Machine-learning estimates, not calculations

ML-estimated r2SCAN+rVV10 predicts that the Pt(110)/ScAl3(111) interface has a work of separation of 4.9 J m⁻².
ML-estimated r2SCAN+rVV10 gives the Cu3NbSe4(100)/LaGaO3(100) interface a work of separation of 0.7 J m⁻².
ML-estimated r2SCAN+rVV10 predicts that the YSe(100)/LaRu2(100) interface has a work of separation of 1.8 J m⁻².
ML-estimated r2SCAN+rVV10 gives the Fe2B(101)/Y2C3(100) interface a work of separation of 2.2 J m⁻².
ML-estimated r2SCAN+rVV10 predicts that the Zr5Al3C(10-10)/NdS2(010) interface (remark: this method failed a lab check: work of separation) has a work of separation of 2.1 J m⁻².
ML-estimated r2SCAN+rVV10 predicts that Cmcm YGe3(001) on C2/c SrAl4O7(110) (remark: this method failed a lab check: work of separation) has a work of separation of 1.6 J m⁻².
ML-estimated r2SCAN+rVV10 gives the hexagonal La(0001)/Mo3Si(100) interface a work of separation of 3.2 J m⁻².
ML-estimated r2SCAN+rVV10 predicts that R-3m RbHoSe2(10-11) on I4/mmm La2O2Te(102) has a work of separation of 0.7 J m⁻².
ML-estimated r2SCAN+rVV10 predicts that Pd(001) bonded to zinc blende-structured BN(110) (remark: this method failed its lab check) has a work of separation of 1.9 J m⁻².
ML-estimated r2SCAN+rVV10 predicts that the SnF3(100)/RuSb2(010) interface has a work of separation of 0.6 J m⁻².
ML-estimated r2SCAN+rVV10 gives the Ti(0001)/Ca3VN3(001) interface (remark: this method failed a lab check: work of separation) a work of separation of 2.6 J m⁻².
ML-estimated r2SCAN+rVV10 predicts that the Ta(110)/Tc(0001) interface has a work of separation of 5.3 J m⁻².
ML-estimated r2SCAN+rVV10 gives the KNiF3(100)/Ba2MgWO6(100) interface a work of separation of 2.1 J m⁻².
ML-estimated r2SCAN+rVV10 gives the TaGe2(10-10)/NaBr(110) interface (remark: this method failed a lab check: work of separation) a work of separation of 0.6 J m⁻².
ML-estimated r2SCAN+rVV10 predicts that Pm-3m Ni3Si(110) on Fm-3m Rb2Te(110) (remark: this method failed a lab check: work of separation) has a work of separation of 1.2 J m⁻².
ML-estimated r2SCAN+rVV10 predicts that Pbam Ti9Se2(100) on R-3m Pt2Te3(0001) has a work of separation of 2.1 J m⁻².